This document contains no calculations or measurements, only machine-learned estimates of what each named method would give. Some random noise has been added.

The entry for the Co_i defect placed at the ZrW₂-on-silicon(001) interface (remark: an idealized interface) records the ML-estimated r²SCAN bulk-to-interface transfer energy (dopant energy at the best interface site minus that in the semiconductor) as about -2.23 eV.
The entry for a single Cl interstitial in the interfacial region of gadolinium monosilicide (FeB type)/silicon(110) (remark: an idealized interface) records the ML-estimated r²SCAN segregation energy (minimum dopant energy over interface sites minus its energy within the semiconductor) as -6.8 eV.
For N substituting for Si at the interface that silicon(001) forms with ScPt₃ (relaxed from COD 1523300) (remark: an idealized interface), the bulk-to-interface transfer energy (dopant energy at the best interface site minus that in the semiconductor) at the ML-estimated r²SCAN level of theory is -1.7 eV.
[ML-estimated HSE06] The binding energy (positive means attraction) for neutral defects for a vacancy of O next to interstitial Cl in cubic Y2O3 (Ia-3) is about 7.18 eV.
Evaluating the interface segregation energy for the Ta interstitial at the germanium(110) face beneath a layer of antimony (remark: an idealized interface) with ML-estimated r²SCAN gives -1.93 eV.
In this work, the bulk-to-interface transfer energy (dopant energy at the best interface site minus that in the semiconductor) for an interface between Mo₃Ge and germanium(001) containing Au at an interstitial site (remark: an idealized interface) at the ML-estimated r²SCAN level is -2.83 eV.
The ML-estimated r²SCAN functional places the segregation energy (energy change on moving the dopant from inside the semiconductor to its most stable interface site) for S on the Ge sublattice at the buried interface of LaZn₅-covered germanium(001) (remark: an idealized interface) at -3.45 eV.
Within ML-estimated r²SCAN, the segregation energy (minimum dopant energy over interface sites minus its energy within the semiconductor) for an interface between lanthanum monosilicide and germanium(001) containing interstitial Ti (remark: an idealized interface) comes to -2.87 eV.
For interstitial Cl next to interstitial Pt in monoclinic ZrO2 (P21/c), the association energy (energy cost of separating the pair) for neutral defects expected from ML-estimated HSE06 is about 3.90 eV.
Entry for the iridium(001)/gallium oxide (11-20) (corundum structure) stack with B at 11.7 atoms per nm² between the layers (remark: not checked against measurements): ML-estimated r²SCAN relaxed adhesion energy (work per area to split the interface, minimized over which surface keeps the impurity) = about 2.0 J m-2.
Entry for the Nb interstitial at the plane of contact between tantalum disilicide and germanium(111) (remark: an idealized interface): ML-estimated r²SCAN segregation energy = -3.3 eV.
Question: For a Zr–Mn defect pair (Zr_{Ge}–Mn_{Si}) in zinc-blende Si0.5Ge0.5 (alloy in an ordered configuration), what is the complex binding energy for neutral defects (energy released on pairing) in ML-estimated HSE06? Answer: 2.0 eV.
Method: ML-estimated HSE06; property: binding energy (positive if they attract) (between neutral defects); structure: the silver–selenium complex (Ag_La–Se_O) in rhombohedral lanthanum aluminium oxide (R3̄c, No. 167); value: about 1.4 eV.
Question: For Mn_B-v_B in zinc-blende boron arsenide, what is the E_bind (energy cost of separating the pair) for neutral defects in ML-estimated HSE06? Answer: 1.61 eV.
ML-estimated r²SCAN | interstitial N at the ytterbium/silicon(110) interface (remark: an idealized interface) | interfacial segregation energy | about -2.79 eV
